Estimated by a model fitted to DFT

orthorhombic Pd2B(110) on cubic BaS(100) / ML-predicted r2SCAN+rVV10 (remark: this method failed a lab check: work of separation) / work of separation: 1.1 J/m2
fcc Pb(100) on trigonal PtSe2(0001) / ML-predicted r2SCAN+rVV10 / work of separation: 0.6 J/m2
Ga(010) on Na2O(110) (antifluorite structure) / ML-predicted r2SCAN+rVV10 (remark: this method failed a lab check: a work of adhesion's change between two substrates) / work of separation: 1.2 J/m2
hexagonal Hf(0001) on rhombohedral LiNbO3(11-20) / ML-predicted r2SCAN+rVV10 (remark: this method failed a lab check: work of separation) / work of separation: 3.1 J/m2
rock-salt PaAs(100) on rhombohedral Ni3Se2(10-11) / ML-predicted r2SCAN+rVV10 / work of separation: 2.1 J/m2
rhombohedral MoB2(10-11) on orthorhombic HfTe5(021) / ML-predicted r2SCAN+rVV10 / work of separation: 1.9 J/m2
P6/mmm LaCu2(0001) on R-3m B13C2(0001) / ML-predicted r2SCAN+rVV10 / work of separation: 3.2 J/m2
P63/mmc Ti(10-10) on P4/mmm TiAl(110) / ML-predicted r2SCAN+rVV10 / work of separation: 3.8 J/m2
rock-salt PaN(111) on SnSe(010) (Cmcm) / ML-predicted r2SCAN+rVV10 (remark: this method failed a lab check: work of separation) / work of separation: 2.4 J/m2
film of Pb(111) on orthorhombic perovskite-structured CaTiO3(100) / ML-predicted r2SCAN+rVV10 (remark: this method failed a lab check: a work of adhesion's change between two substrates) / work of separation: 0.4 J/m2
Fm-3m LuS(100) on P4/nmm SrHBr(001) / ML-predicted r2SCAN+rVV10 (remark: this method failed a lab check: work of separation) / work of separation: 0.3 J/m2
hexagonal Zr5Si3(0001) on tetragonal La2O2Te(101) / ML-predicted r2SCAN+rVV10 (remark: this method failed a lab check: work of separation) / work of separation: 1.6 J/m2
monoclinic ZnV2O6(001) on monoclinic MgWO4(010) / ML-predicted r2SCAN+rVV10 / work of separation: 0.8 J/m2
P-4m2 InGaSb2(112) [zincblende (110)] on Fm-3m KI(110) / ML-predicted r2SCAN+rVV10 / work of separation: 0.2 J/m2
zinc-blende BeTe(110) on monoclinic Cu2GeSe3(010) / ML-predicted r2SCAN+rVV10 / work of separation: 1.2 J/m2
D022 NbGa3(101) on orthorhombic BeSiN2(010) / ML-predicted r2SCAN+rVV10 (remark: this method failed a lab check: work of separation) / work of separation: 1.9 J/m2
Pm-3m NbO(110) on Pm-3m FeRh(110) / ML-predicted r2SCAN+rVV10 / work of separation: 2.2 J/m2
hexagonal BeO(0001)B on orthorhombic PbO(100) / ML-predicted r2SCAN+rVV10 / work of separation: 0.9 J/m2
Fm-3m Cu(110) on R-3 Ba2BiSbO6(11-20) / ML-predicted r2SCAN+rVV10 (remark: this method failed a lab check: work of separation) / work of separation: 1.4 J/m2
cubic Cu3NbS4(100) on tetragonal K2MgH4(001) / ML-predicted r2SCAN+rVV10 / work of separation: 0.8 J/m2
B2 ErMg(100) on orthorhombic YF3(010) / ML-predicted r2SCAN+rVV10 (remark: this method failed a lab check: work of separation) / work of separation: 1 J/m2
I41/amd Mo2N(001) on Fm-3m HfC(100) / ML-predicted r2SCAN+rVV10 / work of separation: 2.4 J/m2
orthorhombic Ag2GeS3(100) on cubic GaSb(110) / ML-predicted r2SCAN+rVV10 / work of separation: 0.3 J/m2
α-V3S(100) on cubic SrZrO3(100) / ML-predicted r2SCAN+rVV10 (remark: this method failed a lab check: work of separation) / work of separation: 2.1 J/m2